# Learned estimates of DFT results for possibly hypothetical materials

Within ML-r2SCAN+rVV10, I41/amd TiO2(112) on P63/mmc MoSe2(0001) is found to have a shortest distance across of 3.01 Å.

Pm-3m NbIr3(111) on P-6m2 NbN(10-10) was studied in ML-r2SCAN+rVV10, where its shortest distance across equals 2.03 Å.

monoclinic AlNbO4 (001)/cubic CdF2 (111) was studied in ML-r2SCAN+rVV10, where its shortest distance across equals 1.98 Å.

hexagonal YGa2 (0001)/trigonal SrMg2N2 (0001) was studied in ML-r2SCAN+rVV10, where its shortest distance across equals 2.25 Å.